ML estimates (not simulated directly).

| Crystal | Symmetry | System | Functional | Result |
|---|---|---|---|---|
| SrCaNbMoO8 | R3c | - | ML-r²SCAN+U | slope of ln(magnetic moment) vs. ln(volume) 0.23 |
| Al2Se5 | No. 12 | at T = 300 K | ML-r²SCAN | median group speed of heat-conducting phonon modes 2.01 km/s |
| Yb2Hf3Ni5Hg2 | No. 221 | - | ML-r²SCAN | R(550 nm) 47.0 % |
| Cs6SrGe2Au2Se10 | No. 2 | - | ML-HSE | birefringence 0.275 |
| Y2GaCu8B | No. 198 | - | ML-r²SCAN | bulk modulus −V(∂P/∂V) 122 GPa |
| Mg3PdGa | No. 6 | - | ML-r²SCAN | lowest-energy plasmon 12.3 eV |
| CaLa2Zn6 | No. 191 | - | ML-r²SCAN | universal anisotropy index A^U 0.72 |
| Mo2Ni3P | No. 166 | - | ML-r²SCAN | negative ratio of transverse to axial strain 0.281 |
| Ba4GaSn4As4S2 | P2/m | - | ML-r²SCAN | maximum plasma frequency 2.89 eV |
| RbLiAgBr3 | P21/m | - | ML-r²SCAN+rVV10 shifted to the HSE06 gap | estimated absorption onset relative to the band gap 0.132 eV |
| Cu2AuGe4 | No. 12 | - | ML-r²SCAN | imaginary dielectric function ε_2 (interband only) at 2 eV 24.5 |
| Sm2RuN | No. 194 | - | ML-r²SCAN | unscreened Drude ħω_p 3.16 eV |